Output of a DFT surrogate (not calculations):

* Mg2Er on InGaAs2(001): ML-r2SCAN with HSE06 band edges (remark: this method failed a lab check; 4f levels left out) n-SBH -0.37 eV
* SrAl₂Te₄ (R-3m, rhombohedral): ML-r2SCAN+rVV10 static dielectric constant κ 9.6
* Sc₂Ta₂O₇I₂ (C2/m, monoclinic): ML-r2SCAN estimated Eg 1.76 eV
* amorphous hafnium titanium aluminum zirconium oxide (Ti/(Hf+Ti+Al+Zr) = 0.13, Al/(Hf+Ti+Al+Zr) = 0.06, Zr/(Hf+Ti+Al+Zr) = 0.05): ML-r2SCAN+rVV10 (remark: a learned potential made the glass) density (d) 8.37 g/cc
* P4/mmm TiAlN2(001) [rock salt (100)] on P212121 BaGeO3(001): ML-r2SCAN+rVV10 (remark: this method failed a lab check) work of interfacial separation 1.05 J/m2
* 3C-SiC(110) covered by Sc: ML-r2SCAN interfacial energy per unit area (γ_int) -0.03 J/m2
* ordered Hf₀.₅Ti₀.₅NiSn (Pm, monoclinic): ML-r2SCAN estimated Eg 0.51 eV
* tetragonal MoSi₂(001)/α-BiNbO₄(110) Schottky contact: ML-r2SCAN+rVV10 with HSE06 band edges (remark: this method failed a lab check) n-SBH 0.89 eV
* LiMg₂Al₂PTe₄ (C2, monoclinic): ML-r2SCAN electron effective mass m* 0.45 m0
* AsW electrode on amorphous HfO₂: ML-r2SCAN (remark: a learned potential made the glass) rigid work of separation 0.67 J/m2
* V2S5 (P1): ML-r2SCAN+rVV10 elastic shear modulus 18.1 GPa
* H-terminated diamond(100) covered by NbH₂: ML-r2SCAN with HSE06 band edges (remark: this method failed a lab check) n-SBH 4.91 eV
* Ag₂BS₂F (Cmcm, orthorhombic): ML-r2SCAN electron effective mass m* 0.41 m0
* Ra₂AgGaS₄ (P2₁/c, monoclinic), temperature: 300 K: ML-r2SCAN+rVV10 isotopically pure κph 0.55 W m⁻¹ K⁻¹
* film of rhombohedral Sr₂NBr(0001) on tetragonal AgYTe₂(101): ML-r2SCAN+rVV10 (remark: this method failed a lab check) work of interfacial separation 0.40 J/m2
* a-As–Te (33 at.% As and 67 at.% Te): ML-r2SCAN+D3 (remark: a learned potential made the glass) estimated Eg excluding tail states 0.94 eV